In place of calculations or measurements, all entries below give a machine-learned model's estimate of what the named method would yield. Some random noise has been added.

The entry for a film of Na (110) on B-ended rhombohedral MoB2-type MoB2 (0001) with Mn at an areal density of 1.4 nm^-2 at the interface (remark: not checked against measurements) records the ML-predicted DFT-r2SCAN relaxed work of separation (cost per unit area of detaching the film, with the impurity on the more favourable face) as about 1.68 J/m^2.
With ML-predicted r2SCAN+rVV10, the relaxed work of separation for Ti (0001) on orthorhombic perovskite-type LaScO3 (010) with 8.2 S atoms per square nanometre between them (remark: this method failed a lab check: a work of adhesion's change between two substrates) is 1.7 J/m^2.
In the case of Cr (110) deposited over 5.9 atoms of N per square nanometre on anti-CdI2-type Ta2C (01-12) (remark: not checked against measurements), the work of separation from ML-predicted DFT-r2SCAN is 3.9 J/m^2.
If ML-predicted r2SCAN+rVV10 is used for the W (110)/rhombohedral perovskite-type LaAlO3 (11-20) stack with 7.4 atoms of Cl per square nanometre between the layers (remark: this method failed a lab check: a work of adhesion's change between two substrates), the resulting work of separation after relaxation is 0.4 J/m^2.
For a system consisting of W (110) in contact with rock salt-type NaF (001) across an interface containing Mn at 13.2 atoms per nm² (remark: not checked against measurements), the ML-predicted DFT-r2SCAN work of adhesion (energy per area to part the interface into relaxed surfaces, leaving the impurity where the energy is lower) is 0.6 J/m^2.
ML-predicted DFT-HSE06 puts the binding energy E<sub>b</sub> for neutral pair from neutral constituents (energy released on pairing) for the scandium-hydrogen pair (Sc<sub>Ge</sub>–H<sub>i</sub>) in zinc-blende GeSi (alloy in an ordered configuration) at 2.18 eV.
Our ML-predicted r2SCAN+rVV10 estimate of the interfacial work of separation (both surfaces relaxed, impurity retained by the one that binds it more strongly) for TiAl (101) on olivine-type BeAl2O4 (101) with 7.9 C atoms per square nanometre where the two meet (remark: this method failed a lab check: a work of adhesion's change between two substrates) is about 1.4 J/m^2.
When Li in an interstitial position paired with the O self-interstitial in beta-gallium oxide (C2/m) is treated with ML-predicted DFT-HSE06, the binding energy (positive if they attract) (between neutral defects) is 1.81 eV.
With exchange and correlation described by ML-predicted DFT-HSE06, the binding energy E_b for neutral pair from neutral constituents (energy released on pairing) for the (Cᵢ–Br(O)) defect complex in alpha-Al₂O₃ (R3̄c, no. 167) is 3.38 eV.
According to ML-predicted r2SCAN+rVV10, the relaxed work of separation (impurity left on the energetically preferred surface) for Ag (111) bonded to ζ-Fe2N-type W2C (101) with 8.2 atoms of H per square nanometre in between (remark: this method has passed no lab check, and failed one on pairs that react) equals 1.8 J/m^2.
Going by ML-predicted r2SCAN+rVV10, the work of separation (relaxed, with the impurity staying on whichever surface gives the lower energy) for the interface between Na (110) and ZrO2 (210) (polar orthorhombic hafnia type) containing P at a coverage of 0.89 ML (remark: this method failed a lab check: a work of adhesion's change between two substrates) should be 1.2 J/m^2.
Q: What is the ML-predicted DFT-HSE06 binding energy (neutral pair from neutral constituents, positive if bound) for the Sc-vacancy pair (Sc_i–V_O) in monoclinic Ga2O3? A: about 0.5 eV.
For the Sb-Cl pair (Sb_F–Cl_F) in cubic calcium fluoride, the ML-predicted DFT-HSE06 complex binding energy (energy cost of separating the pair) for neutral defects is 0.0 eV.
